Surrogate-model predictions

When the Pd_Si-V_Si pair carrying total charge -1 in silicon is calculated with surrogate HSE06, the rate-limiting migration barrier is 1.27 eV.
When P migration by the vacancy mechanism in TiO2 [P42/mnm] (rutile, on Ti's site, paired with a vacancy of Ti, charge -3) is calculated with ML-HSE06, the rate-limiting migration barrier is 2.54 eV.
We ran estimated HSE06 on interstitial Au carrying total charge -1 in SiC [F-43m] (3C) and found that its activation energy for migration is 1.78 eV.